Estimates, from a fitted model

# ML-estimated enthalpy of formation ΔH_f [eV/atom]; ML-estimated atomic volume Ω [Å³]
sodium hexafluoroplumbate: -2.51, 14.1
K₂CuBr₄ (P4/mmm, no. 123): -1.39, 32
AlSiMo (Cmcm, no. 63): -0.44, 14.2
Na₃SrInCl₈: -2.05, 26
AsNO: -0.47, 14.9
Cs₆Sb₄O₉: -1.69, 25
LuCo₅: -0.18, 13.6
WSe₂O₉: -1.08, 14.3